Machine-learned estimates follow: all values approximate what the named method would give, and none is a calculation or measurement. Some random noise has been added.

Evaluating the relaxed separation energy per unit area for NiAl(110) on β-YF3-type YF3(010) with a sheet density of 9.6e14 B atoms per cm² trapped beneath the film (remark: this method failed a lab check: a work of adhesion's change between two substrates) with estimated r2SCAN+rVV10 gives 0.4 J/m2.
The estimated r2SCAN result for the relaxed work of adhesion of 4H-type SiC(11-20) covered first with 6.5e14 atoms/cm² of C and then with Sn(100) (remark: not checked against measurements) is 1.3 J/m2.
With exchange and correlation described by estimated r2SCAN+rVV10, the work of separation after relaxation for a film of In(101) on La-ended La2SiO5(010) (X1 oxyorthosilicate structure) with H at a coverage of 1/4 ML at the interface (remark: this method failed a lab check: a work of adhesion's change between two substrates) is 0.6 J/m².
Modelling In(101) on RuSi(110) (caesium chloride structure) with 1/4 ML of N trapped beneath the film (remark: this method has passed no lab check, and failed one on pairs that react) with estimated r2SCAN+rVV10, one finds that the work of separation (relaxed, with the impurity staying on whichever surface gives the lower energy) is 1.4 J/m².
Estimated r2SCAN relaxed work of adhesion for the Mo(110)/Sr-ended orthorhombic perovskite-type SrZrO3(101) interface with C impurities at 1.3e15 cm⁻² (remark: not checked against measurements): 0.8 J/m².
The estimated r2SCAN number for the relaxed separation energy per unit area of Pd(111) on ζ-Fe2N-type Mo2C(101) with F at 8.3 atoms per nm² where the two meet (remark: not checked against measurements) is 0.4 J/m2.
What does estimated r2SCAN give for the work of adhesion (energy per area to part the interface into relaxed surfaces, leaving the impurity where the energy is lower) of Ir(111) in contact with antifluorite-type Na2O(111) across an interface containing 1.9e14 Al atoms per square centimetre (remark: not checked against measurements)? 1.8 J/m2.
The estimated r2SCAN+rVV10 data give the work of separation after relaxation for In(101) on NiSi2(110) (fluorite structure) with C at 1 monolayer coverage trapped beneath the film (remark: this method has passed no lab check, and failed one on pairs that react) as 1.02 J/m².
Method: estimated r2SCAN+rVV10; property: relaxed work of separation (cost per unit area of detaching the film, with the impurity on the more favourable face); structure: Cu(111) in contact with Ta-ended TaN(0001) (tungsten carbide structure) across an interface containing B at an areal density of 13.5 nm^-2 (remark: this method has passed no lab check, and failed one on pairs that react); value: about 3.36 J/m2.
For the relaxed separation work (lower of the values for leaving the impurity on the film or on the substrate) of C-ended Ti3AlC(111) (antiperovskite structure) coated with Ta(110), with F at 1.04 monolayer coverage at the boundary (remark: this method has passed no lab check, and failed one on pairs that react), estimated r2SCAN+rVV10 yields 1.9 J/m2.
For the work of separation (relaxed separated slabs minus the joined interface, per unit area, with the impurity on its preferred side) for Ir(001)/Y2O3(110) (bixbyite structure) with 5.1 atoms/nm² of Cr between film and substrate (remark: this method failed a lab check: a work of adhesion's change between two substrates), the estimated r2SCAN+rVV10 value is 2.54 J/m².
For a system consisting of Ta2O5(111) (B-type pentoxide structure) coated with Ir(111), with F at a coverage of 0.50 ML at the boundary (remark: not checked against measurements), the estimated r2SCAN interfacial work of separation is 1.13 J/m2.
Within the estimated r2SCAN approximation, the interfacial work of separation for MgF2(101) (rutile structure) covered first with 1.0e15 Si atoms per square centimetre and then with Nb(110) (remark: not checked against measurements) takes the value 0.0 J/m2.
